Estimated by a model fitted to DFT

1. germanium, interstitial Ni atom with substitutional H on the Ge site as its nearest neighbour: surrogate HSE06 (remark: shallow levels aren't counted) E(-2/-3) − E_VBM 0.42 eV
2. hexagonal La2O3 (P-3m1), Mn interstitial beside N in place of one O atom: ML-estimated HSE06 (remark: shallow levels aren't counted) transition level for -1/-2 relative to the VBM 4.58 eV
3. wurtzite GaN, one Ga atom in an interstitial position next to an interstitial Ni atom: surrogate HSE06 (remark: shallow levels aren't counted) thermodynamic +4/+3 level above the valence band 0.05 eV
4. zinc-blende SiGe (F-43m), N on Ge's site next to interstitial F, an ordered alloy: surrogate HSE06 (remark: shallow levels aren't counted) ε(0/-2) − E_V 1.08 eV
5. diamond cubic Si, single Co interstitial immediately neighbouring interstitial Co: surrogate HSE06 (remark: shallow levels aren't counted) +2/+1 ionization level above the VBM 0.64 eV
6. β-Si3N4, H at an interstitial site directly beside an extra C atom between lattice sites: surrogate HSE06 (remark: shallow levels aren't counted) +3/+2 level relative to the VBM 0.12 eV
7. β-Ga2O3 (C2/m), single S atom replacing O and the Mn_Ga substitutional defect side by side: ML-predicted HSE06 (remark: shallow levels aren't counted) +5/+4 charge-state transition energy above the VBM 0.55 eV
8. zinc-blende InP, substitutional Cl on the P site immediately neighbouring Ge occupying one In site: estimated HSE06 (remark: shallow levels aren't counted) +2/+1 thermodynamic level (from VBM) 0.51 eV
9. zinc-blende ZnTe, first-neighbour pair formed by the Na-on-Zn substitution and the As_Zn substitutional defect: estimated HSE06 (remark: shallow levels aren't counted) position of the -1/-2 level above the VBM 1.46 eV
10. α-quartz SiO2, F on O's site next to interstitial Li: ML-estimated HSE06 (remark: shallow levels aren't counted) thermodynamic +2/0 level above the valence band 3.75 eV
11. monoclinic HfO2 (P21/c), Hf atom occupying an O site paired with a vacant O site: surrogate HSE06 (remark: shallow levels aren't counted) ε(-2/-3) above the valence band maximum 5.61 eV
12. hafnon, HfSiO4, Be interstitial and Sc occupying one Hf site on neighbouring sites: ML-HSE06 (remark: shallow levels aren't counted) ε(+1/-1) − E_V 5.48 eV
13. fluorite CeO2, H_i interstitial beside interstitial Cu: estimated HSE06 (remark: shallow levels aren't counted) +2/0 thermodynamic level (from VBM) 3.11 eV
14. 4H-SiC, As_C substitutional defect as a nearest neighbour of the F-on-C substitution: ML-HSE06 (remark: shallow levels aren't counted) thermodynamic charge transition level (+4/+2) from the valence band 0.28 eV
15. α-Al2O3, nearest-neighbor pair of Sn at an Al site and Cd replacing an Al atom: surrogate HSE06 (remark: shallow levels aren't counted) transition level above valence band (0/-2) 6.23 eV
16. bulk 2H-MoS2, complex of carbon substituting for sulfur and interstitial cobalt: ML-predicted HSE06 (remark: shallow levels aren't counted) transition level above valence band (+1/0) 0.23 eV
17. wurtzite AlN (P63mc), Li on Al's site next to interstitial Be: estimated HSE06 (remark: shallow levels aren't counted) thermodynamic charge transition level (0/-2) from the valence band 5.45 eV
18. cubic In2O3, Be on the In sublattice and Zr substituting for In on neighbouring sites: ML-HSE06 (remark: shallow levels aren't counted) +2/+1 thermodynamic level (from VBM) 0.59 eV
19. C (Fd-3m), single B atom replacing C and the H-on-C substitution side by side: ML-predicted HSE06 (remark: shallow levels aren't counted) 0/-1 level relative to the VBM 0.5 eV
20. HfZrO4 (Pc), B_Hf-La_Zr complex, an ordered alloy: ML-HSE06 (remark: shallow levels aren't counted) -2/-4 ionization level above the VBM 5.49 eV
21. monoclinic ZrO2, Mg_Zr substitution next to interstitial copper: estimated HSE06 (remark: shallow levels aren't counted) +1/0 charge-state transition energy above the VBM 0.99 eV
22. rhombohedral LaAlO3, Li on La's site next to a vacancy of La: ML-estimated HSE06 (remark: shallow levels aren't counted) E(-2/-3) − E_VBM 1.01 eV
23. zinc-blende GaP, nearest-neighbour configuration of the F_i defect and one Ga atom in place of a host P atom: ML-HSE06 (remark: shallow levels aren't counted) transition level above valence band (+1/0) 0.52 eV
24. C-type Y2O3, chlorine atom occupying an oxygen site next to an oxygen vacancy: ML-HSE06 (remark: shallow levels aren't counted) (0/-1) level measured from the valence band maximum 5.27 eV